Q: What does ML-r2SCAN+rVV10 with HSE06 band edges give for scheelite-structured BaWO4(101) covered by Cr(110)?
A: The Schottky barrier Φn is 1.42 eV.

Task: estimate the ML-r2SCAN result for the (110) surface of YbPd2Sn in Fm-3m.
Answer: E_vac − EF 3.61 eV